Machine-learning estimates, not calculations

1. Ag3PO4(110) on a SrF2(110) substrate: ML-r2SCAN+rVV10 work of separation per unit area 0.83 J m⁻²
2. ZnGa2Te4(100) on a KZnF3(100) substrate: ML-r2SCAN+rVV10 work of separation per unit area 0.25 J m⁻²
3. In(110) on a SrBr2(100) substrate: ML-r2SCAN+rVV10 (remark: this method failed a lab check: work of separation) work of separation per unit area 0.35 J m⁻²
4. Cu3Au(111) on V2C(110) (ζ-Fe2N structure): ML-r2SCAN+rVV10 (remark: this method has passed no lab check, and failed one on pairs that react) interface separation energy 3.31 J m⁻²
5. Pnnm CrB4(100) on Pnma BaI2(101): ML-r2SCAN+rVV10 (remark: this method failed a lab check: work of separation) work of separation per unit area 1.32 J m⁻²
6. Mg(0001) on B-ended ReB2(0001) (rhenium diboride structure): ML-r2SCAN+rVV10 (remark: this method has passed no lab check, and failed one on pairs that react) interface separation energy 1.97 J m⁻²
7. Sr(001)/O-terminated delafossite-type PtCoO2(01−11) interface: ML-r2SCAN+rVV10 (remark: this method has passed no lab check, and failed one on pairs that react) interface separation energy 2.84 J m⁻²
8. SrTl(100) on a ZrSe3(001) substrate: ML-r2SCAN+rVV10 (remark: this method failed a lab check: work of separation) work of separation per unit area 1.82 J m⁻²
9. LaS(100) on a MnPd(101) substrate: ML-r2SCAN+rVV10 work of separation per unit area 1.86 J m⁻²
10. SrCuAs(0001) on a Li3P(10-10) substrate: ML-r2SCAN+rVV10 work of separation per unit area 1.15 J m⁻²
11. Fm-3m ZrB12(100) on P4/mbm Hf3Ge2(100): ML-r2SCAN+rVV10 work of separation per unit area 4.48 J m⁻²
12. Ti3Se4(10-10) on a NiGe(011) substrate: ML-r2SCAN+rVV10 work of separation per unit area 1.44 J m⁻²
13. PdTe(10-11) on an AgCd2GaS4(010) substrate: ML-r2SCAN+rVV10 (remark: this method failed a lab check: work of separation) work of separation per unit area 0.79 J m⁻²